| formula | symmetry | theory | phonon cutoff frequency [cm^-1] |
|---|---|---|---|
| Ba₄Sc₂Mn₆Be₂Zn₄S₁₅ | C2/m, No. 12 | ML-r²SCAN | 519 |
| ScPbSe₃ | P3̄1m, No. 162 | ML-r²SCAN+rVV10 | 275 |
| ErBi₃O₆ | P1̄, No. 2 | ML-r²SCAN | 643 |
| Fe₃Ni₂Pb₄F₁₈ | C2, No. 5 | ML-r²SCAN+U | 526 |
| La₃Te₅PtRhAu₂ | P2₁, No. 4 | ML-r²SCAN+rVV10 | 186 |
| Au₂UO₆ | I4₁/amd, No. 141 | ML-r²SCAN+U | 834 |
| CuSr(CN)₄ | Cmcm, No. 63 | ML-r²SCAN+rVV10 | 2235 |
| Ca₂SiO₄ | Pbam, No. 55 | ML-r²SCAN | 815 |
| Sr₇Ca₁₃AsO₃F₃₁ | P6̄m2, No. 187 | ML-r²SCAN | 546 |
| TiPdSn | F-43m | ML-r²SCAN | 248 |
| GeMoSe₅ | P2₁/c, No. 14 | ML-r²SCAN+rVV10 | 336 |
| CaY₆Te₄Mo₂Cl₈ | P1̄, No. 2 | ML-r²SCAN+rVV10 | 297 |
| RbCON₄H | P1̄, No. 2 | ML-r²SCAN | 3163 |
| GaAsF₆ | P1̄, No. 2 | ML-r²SCAN+U | 659 |
| Al₂TeSe₄ | I4/m, No. 87 | ML-r²SCAN | 436 |
| Sr₆CdHf(BO₃)₆ | R3̄, No. 148 | ML-r²SCAN | 1383 |